Approximate values from a learned model for materials that may not exist (not first-principles results).

ML-DFT (r2SCAN) run on crystalline YZrN2 on amorphous Al2O3 (remark: a learned potential made the glass; this method failed a lab check) finished: effective work function = 3.07 eV